formula & symmetry & method & result \\
\hline
VS$_2$/ML GaS contact & - & ML-r2SCAN+rVV10 & unrelaxed work of adhesion 0.3 J m⁻² \\
Sr2F5 & Ibam & ML-r2SCAN+rVV10 & bulk modulus K 80 GPa \\